Task: estimate the ML-r²SCAN+rVV10 result for Ag2MnGeSe4 (space group #31).
Answer: m_h 1.11 m₀

Task: estimate the ML-r²SCAN+rVV10 result for Pb3BiTe4 (space group #221).
Answer: formation energy -0.33 eV per atom

Task: estimate the ML-r2SCAN meta-GGA result for a neutral S vacancy in ordered MgSe0.5S0.5 (space group #122) (S-rich).
Answer: defect formation energy 4.82 eV

Task: estimate the ML-r2SCAN meta-GGA result for Ba3V2O8 (space group R-3m).
Answer: lattice contribution to the thermal conductivity at 300 K (directional average, single isotope per element, r2SCAN + BTE) 1.13 W/mK

Task: estimate the ML-r²SCAN+rVV10 with HSE06 band edges result for the Cu2HgGeS4(001) (I-42m)/BAs(111)B (F-43m) heterojunction.
Answer: VBO (film − the substrate) -0.86 eV

Q: What does ML-r²SCAN with HSE06 band edges give for W on the Cs site in CsCaWReO8 (space group #156) (remark: further charges may be stable)?
A: The (+/0) thermodynamic transition level above the valence band edge is 3.90 eV.

Q: What does ML-HSE06 hybrid DFT give for Zn5In4Y6 (space group #166)?
A: The estimated band gap is 0.00 eV.

Task: estimate the ML-r2SCAN meta-GGA result for amorphous Cr74Zn26 oxide (remark: a learned potential made the glass).
Answer: DC dielectric constant 11.2

Q: What does ML-r2SCAN meta-GGA give for ordered Hf0.75Zr0.25Mg (space group #25)?
A: The estimated band gap is 0.00 eV.

Task: estimate the ML-RPBE result for a (001)-oriented ordered ThTe0.2Se0.8 surface (space group #87).
Answer: C adsorption energy (RPBE) 2.38 eV

Q: What does ML-r²SCAN+rVV10 with HSE06 band edges give for a CoSi2(111) contact to 1L Sb2Te3 (remark: this method failed a lab check)?
A: The electron barrier height is -0.03 eV.

Task: estimate the ML model of a learned potential result for amorphous Ge–Sb–Te–Se (6 at.% Ge, 16 at.% Sb, 31 at.% Te and 47 at.% Se).
Answer: mass density 5.11 g/cm3